Machine-learning estimates, not calculations

We ran ML-predicted HSE06 on In on Sc's site next to N on O's site in bixbyite Sc2O3 and found that its binding energy (positive if they attract) (Fermi level at the conduction band's bottom) is -0.27 eV. We ran surrogate HSE06 on the nearest-neighbour configuration of a single O atom replacing Ge and the Ag-on-Ge substitution in diamond-cubic Ge (remark: shallow levels aren't counted) and found that its E(+1/0) − E_VBM is 0.06 eV. We ran ML-r2SCAN on Lu interstitial [+1] in 3C-SiC and found that its activation energy for migration is 1.76 eV. We ran ML-predicted HSE06 on an interstitial vanadium atom complexed with Hf at the Si position in α-quartz silica and found that its Eb ((Hf_Si-vanadium_i)^{-1} from Hf_Si^{0} + vanadium_i^{-1}, > 0 is attractive) is 1.02 eV. We ran estimated HSE06 on an interstitial P atom in the first coordination shell of Y substituting for Ga in 3C-GaP and found that its neutral binding energy is 0.31 eV. When Re substituting for Mg in the first coordination shell of Mg on the O sublattice in rock-salt MgO is calculated with estimated HSE06, the energy gain upon Mg_O(-1) + Re_Mg(0) → Mg_O–Re_Mg(-1) is 3.14 eV. We ran ML-estimated HSE06 on an extra F atom between lattice sites with the Hf_Ga substitutional defect as its nearest neighbour in beta-Ga2O3 (C2/m) (remark: shallow levels aren't counted) and found that its +1/0 level relative to the VBM is 0.8 eV. When a complex of Al at a Hf site and W in place of one Zr atom in Hf0.5Zr0.5O2 in hafnia's polar orthorhombic form, with Hf and Zr in alternate (001) planes is calculated with surrogate HSE06, the binding energy (positive if they attract) (between neutral defects) is 2.87 eV.